Approximate values: calculated results with some random noise added.

Property: CBO (SiC2N4 − KLuS2); system: Pn-3m SiC2N4(100) on R-3m KLuS2(0001); approximate r2SCAN+rVV10 with HSE06 band edges value: -1.09 eV.
Approximate hybrid DFT (HSE06) binding energy for neutral pair from neutral constituents (> 0 is attractive) for Si on Hf's site next to Ta on Hf's site in monoclinic HfO2 (P21/c): 0.19 eV.
For the Hf-N pair (Hf_Si–N_O) in α-quartz SiO2 (P3221), approximate hybrid DFT (HSE06) gives the binding energy for neutral pair from neutral constituents (> 0 is attractive) as -0.42 eV.
The work of separation (WoS) obtained with approximate r2SCAN+rVV10 for the hexagonal NbAu2(11-20)/tetragonal Bi2OS2(001) interface (remark: this method failed a lab check: work of separation) is about 1.76 J/m².
The entry for the C-La pair (C_O–La_Hf) in baddeleyite-type HfO2 records the approximate hybrid DFT (HSE06) Ec − ε(0/2+) as about 2.60 eV.
The table lists the approximate DFT (r2SCAN) interface segregation energy with respect to a bulk-like site in GaAs for In in place of Al or Ga at the interface of Al0.5Ga0.5As on GaAs(001) (1.56×10¹⁴ per cm²) as -0.06 eV.
Within the approximate DFT (r2SCAN) approximation, the Em (3D) for diffusion of the Sn_Ta-V_Ta complex in bcc Ta takes the value about 0.98 eV.
The approximate r2SCAN+rVV10 with HSE06 band edges functional places the CBO (HfNCl − MoS2) for HfNCl on MoS2 at 0.2 eV.
